Machine-learning estimates, not calculations

estimated HSE06 hybrid DFT gives Ta on Hf's site next to interstitial vanadium (V, which isn't a vacancy) in monoclinic HfO2 in P21/c a binding energy (positive if they attract) (Ta_Hf(+1) + vanadium_i(+3) → Ta_Hf–vanadium_i(+4)) of -0.53 eV.

ML-predicted HSE06 gives a N_Si substitution beside Cl in place of one C atom in 4H-SiC in P63mc (remark: shallow levels aren't counted) a ε(+3/+2) above the valence band maximum of 0.07 eV.